README: all listed values are machine-learned estimates of what the stated method would give and should not be cited as calculations or measurements. Some random noise has been added.

The table lists the surrogate HSE06 hybrid DFT pair binding energy for neutral pair from neutral constituents (positive means attraction) for the complex formed by Cr in an interstitial position and a single vacancy in Si-I as 3.37 eV.
For a system consisting of the Zr_i defect at an interface site in the Rh/Si(111) stack (remark: an idealized interface), the surrogate r2SCAN meta-GGA segregation energy (minimum dopant energy over interface sites minus its energy within the semiconductor) is -2.76 eV.
At the surrogate HSE06 hybrid DFT level, the cumulative binding energy for a vacant site bordered by two Te and one Ge in substitutional positions in diamond cubic Si (remark: all defects neutral) is 6.05 eV.
The segregation energy (minimum dopant energy over interface sites minus its energy within the semiconductor) obtained with surrogate r2SCAN meta-GGA for the Ni_i defect in the interfacial region of Ta$_{0.7}$Ga$_{0.3}$O$_{2.2}$/Si(100) (remark: an idealized interface; a learned potential made the glass) is -0.8 eV.
Within surrogate HSE06 hybrid DFT, the trapping energy (energy released when the neutral cluster binds one more neutral interstitial) for a cluster of one As substituted next to a vacancy in α-germanium after capturing an extra Pd atom between lattice sites comes to about 3.25 eV.
System: Te on a host lattice site at the interface between Ti and Si(110) (remark: an idealized interface); functional: surrogate r2SCAN meta-GGA; interfacial dopant segregation energy: -2.3 eV.
Evaluating the work of separation for the W(110)/SrO-ended cubic perovskite-type SrTiO$_3$(001) interface with F at an areal density of 4.9 nm^-2 (remark: this method failed a lab check: a work of adhesion's change between two substrates) with surrogate r2SCAN+rVV10 gives 1.28 J/m².
Property: relaxed work of separation; system: an overlayer of Au(001) on rock salt-type VN(110) with an amount of O equivalent to 0.67 ML at the buried interface (remark: this method has passed no lab check, and failed one on pairs that react); surrogate r2SCAN+rVV10 value: about 0.85 J/m².
Question: For a vacancy of B next to Cr on B's site in BN (F-43m), what is the binding energy of the complex (isolated defects minus complex) for neutral defects in surrogate HSE06 hybrid DFT? Answer: about 2.3 eV.
Property: binding energy (positive if they attract) (between neutral defects); system: P on Al's site next to interstitial Al in α-Al2O3 (R-3c); surrogate HSE06 hybrid DFT value: 2.69 eV.
If surrogate r2SCAN meta-GGA is used for the LaSi$_2$ (ThSi2 type)/SiGe(110) interface with substitutional C on the Si site (remark: an idealized interface), the resulting interface segregation energy (referenced to the dopant inside the semiconductor, negative if the best interface site attracts it) is -1.27 eV.
What does surrogate r2SCAN meta-GGA give for the film-substrate work of separation (including relaxation, with the impurity remaining on the surface where it is more stable) of the Au(111)/Pt-ended delafossite-type PtCoO$_2$(0001) interface with 10.4 atoms/nm² of B (remark: not checked against measurements)? 1.9 J/m².
For the impurity-modified work of separation of zircon-type HfSiO$_4$(100) coated with Cu(111), with Mn at 2.6 atoms per nm² at the boundary (remark: this method failed a lab check: a work of adhesion's change between two substrates), surrogate r2SCAN+rVV10 yields about 1.03 J/m².
Note on Mo at an interstitial site at the junction of ZrGe and SiGe(110) (remark: an idealized interface): segregation energy (negative when the best interface site is more stable than a site inside the semiconductor) with surrogate r2SCAN meta-GGA is -1.8 eV.
Turning to Pt(111) on spinel-type MgAl$_2$O$_4$(001) with 12.3 H atoms per square nanometre between them (remark: this method failed a lab check: a work of adhesion's change between two substrates), the surrogate r2SCAN+rVV10 film-substrate work of separation (including relaxation, with the impurity remaining on the surface where it is more stable) amounts to 0.49 J/m².
In surrogate HSE06 hybrid DFT, the binding energy of the complex (energy released on pairing) for neutral defects associated with the vacancy-Ag pair (V_In–Ag_Zn) in InGaZnO4 (P2/m, chemically ordered alloy) is about 0.78 eV.
If surrogate HSE06 hybrid DFT is used for the Mn–O complex (Mn_Si–O_Si) in zinc-blende Si0.5Ge0.5 (#216, ordered alloy structure), the resulting binding energy of the complex for neutral defects (positive means attraction) is about 1.52 eV.
Going by surrogate HSE06 hybrid DFT, the stepwise interstitial binding energy for diamond cubic Si (Fd-3m) containing the Mo interstitial attached to the vacancy-dopant cluster In3V (remark: all defects neutral) should be 1.98 eV.
